# Surrogate-model predictions (not first-principles results)

According to ML-r2SCAN meta-GGA, Ga8SbAs7 [Pmm2, no. 25] has a hole polaron binding of 4 meV.